Machine-learning estimates for real and hypothetical materials:

Formula	Space group	System	Theory	Remark	Transition level above valence band (0/-1) [eV]
gallium niobate (GaNbO4)	C2/m	substitutional Mg impurity at the Ga site	ML-r2SCAN with HSE06 band edges	further charges may be stable	1.05
In2GeS	I-42d	substitutional Ni impurity at the In site	ML-HSE06 hybrid DFT	further charges may be stable	0.33
KCuHfSeS2	P2_1/m	Hf on the K site	ML-r2SCAN+rVV10 with HSE06 band edges	further charges may be stable	1.35
aluminum fluoride (AlF3)	R-3c	H interstitial	ML-r2SCAN with HSE06 band edges	further charges may be stable	7.59
ordered Sc0.4Ga0.6N	P2/m	H interstitial	ML-HSE06 hybrid DFT	further charges may be stable	2.09
Th3CuSiSe7	P6_3	substitutional Al impurity at the Si site	ML-HSE06 hybrid DFT	further charges may be stable	0.08
SiSeS	C2/m	substitutional Al impurity at the Si site	ML-r2SCAN+rVV10 with HSE06 band edges	further charges may be stable	0.98
Nb2Ni3S8	Pbam	missing Nb atom	ML-r2SCAN with HSE06 band edges	further charges may be stable	0.74
GaSiCN	R3m	missing N atom	ML-HSE06 hybrid DFT	further charges may be stable	3.03
InAl2As3	Cc	substitutional Mn impurity at the Al site	ML-r2SCAN+rVV10 with HSE06 band edges	further charges may be stable	0.50
Zn2Sn2As3P	C2	C on P's site	ML-HSE06 hybrid DFT	further charges may be stable	0.01
Rb2TlGaO4	I-4	substitutional Pb impurity at the Tl site	ML-HSE06 hybrid DFT	further charges may be stable	2.62
ordered Mg0.2Cd0.8O	I-4	substitutional Fe impurity at the Mg site	ML-r2SCAN+rVV10 with HSE06 band edges	further charges may be stable	2.42
Mg2ZnTe3	Cc	missing Mg atom	ML-HSE06 hybrid DFT	further charges may be stable	0.82
LiAlB2O5	C2/c	missing O atom	ML-DD-RSH-CAM	further charges may be stable	9.11
CoAu2F8	P2_1/c	Co on the Au site	ML-DD-RSH-CAM	further charges may be stable	3.62
ZnP2S6	C2/c	substitutional Dy impurity at the Zn site	ML-HSE06 hybrid DFT	further charges may be stable; 4f levels left out	1.80
ErMoO4At	C2/m	O on the At site	ML-HSE06 hybrid DFT	further charges may be stable; 4f levels left out	0.99
ordered Mg0.8Cd0.2S	I-4m2	substitutional Li impurity at the Cd site	ML-r2SCAN with HSE06 band edges	further charges may be stable	1.06
Ge7Si25	P1	Fe on Ge's site	ML-HSE06 hybrid DFT	further charges may be stable	0.64
magnesium metasilicate (MgSiO3)	R-3	substitutional Cu impurity at the Mg site	ML-HSE06 hybrid DFT	further charges may be stable	4.36
LiSbF6	R-3	S on F's site	ML-r2SCAN with HSE06 band edges	further charges may be stable	6.01
arsenic trisulfide (As2S3)	P2_1/c	substitutional C impurity at the As site	ML-r2SCAN+rVV10 with HSE06 band edges	further charges may be stable	1.04
C3B4	P31c	B on the C site	ML-HSE06 hybrid DFT	further charges may be stable	0.46
Y3WN5	R-3m	missing N atom	ML-HSE06 hybrid DFT	further charges may be stable	2.42
LiPtBO4	I-4	missing Li atom	ML-HSE06 hybrid DFT	further charges may be stable	0.46
Sr6SeS5	C2/m	substitutional Li impurity at the Sr site	ML-r2SCAN+rVV10 with HSE06 band edges	further charges may be stable	0.62
NbGeTe3Pb	P2_1/c	substitutional In impurity at the Ge site	ML-r2SCAN with HSE06 band edges	further charges may be stable	0.16
CuPN2	I-42d	C on N's site	ML-HSE06 hybrid DFT	further charges may be stable	1.34
SrSc2Te2Se2	I-4	Sc on Sr's site	ML-DD-RSH-CAM	further charges may be stable	1.84
AgYS2	R-3m	missing Ag atom	ML-HSE06 hybrid DFT	further charges may be stable	0.07
M-type terbium tantalate	-	substitutional Zr impurity at the Tb site	ML-r2SCAN with HSE06 band edges	further charges may be stable; 4f levels left out	5.36